A fitted model's guesses (not first-principles results)

[ML-r2SCAN] rhombohedral SnMg3Ho4 [No. 166]: reflectance (550 nm) = 55 %